ML estimates for possibly hypothetical materials (not calculations):

Compound  Method  Remark  Result
glassy Se0.51Sb0.22Ge0.18Si0.09  ML-HSE06  a learned potential made the glass  predicted gap without tail states 1.83 eV
amorphous As59Y41 oxide  ML-HSE06  a learned potential made the glass  predicted gap with tail states 4.79 eV